Estimated by a model fitted to DFT

compound  system  method  pairing energy for neutral pair from neutral constituents (> 0 is attractive) [eV]
baddeleyite-type HfO₂  Mn incorporated on the Hf sublattice complexed with Hf on the O site (Mn(Hf)–Hf(O))  surrogate HSE06  5.89